{"formula": "Mg2SnGeN4", "sg": "No. 31", "case": "Al substituting for Mg", "xc": "ML-r2SCAN with HSE06 band edges", "remark": "further charges may be stable", "transition level above valence band (+1/0) [eV]": 2.7}
{"formula": "LuB2 on CdSe(000-1)", "xc": "ML-r²SCAN", "interface energy [J/m²]": -0.3}
{"formula": "Cs3Bi2Cu3S6", "sg": "No. 12", "xc": "ML-r2SCANh", "formation energy [eV per atom]": -0.7}
{"formula": "Pt5Ag3Ga2", "sg": "No. 187", "xc": "ML-r²SCAN", "formation energy [eV per atom]": -0.3}
{"formula": "LaRh2 on a SiGe (110) substrate", "xc": "ML-r²SCAN", "interface energy [J/m²]": -0.6}
{"formula": "Co2ZrGa (112)", "sg": "No. 139", "xc": "ML-r²SCAN", "work function [eV]": 4.1}
{"formula": "LiMgPtGe", "sg": "No. 216", "xc": "ML-r²SCAN", "plasma frequency [eV]": 6.6}
{"formula": "Rh7Ge", "sg": "Fm-3m", "case": "(111) surface", "xc": "ML-r²SCAN", "surface energy [J/m²]": 1.9}
{"formula": "Rb2CaTiS4", "sg": "No. 70", "xc": "ML-r2SCAN+rVV10", "electron effective mass [electron masses]": 1.7}
{"formula": "rhodium (111)–zirconium nitride chloride monolayer interface", "xc": "ML-r2SCAN+rVV10", "unrelaxed work of separation [J/m²]": 0.5}
{"formula": "KN3S4 (10-1)", "sg": "No. 14", "xc": "ML-r²SCAN", "surface energy [J/m²]": 0.1}
{"formula": "Cr5Pd2", "sg": "No. 166", "xc": "ML-r²SCAN", "shear modulus [GPa]": 66}
{"formula": "NpB2", "sg": "P6/mmm", "xc": "ML-r²SCAN", "bulk modulus [GPa]": 179}
{"formula": "TlMo/amorphous alumina gate stack", "xc": "ML-r²SCAN", "remark": "a learned potential made the glass", "unrelaxed work of separation [J/m²]": 0.4}
{"formula": "non-crystalline (SiO2)0.701(Al2O3)0.299", "xc": "an ML model of a learned potential", "density [g/cm³]": 2.4}
{"formula": "Ag3Mg2PO6", "sg": "No. 151", "xc": "ML-HSE", "predicted band gap [eV]": 2.3}